crystal  symmetry  theory  result
monoclinic sodium thallium bromide Na3TlBr6  C2  ML-r²SCAN+rVV10  cohesive energy with SOC 2.6 eV per atom
tetragonal CaCd4Po5  I-4  ML-DFT (r2SCAN)  vibrational free energy F_vib at T = 600 K -282 meV per atom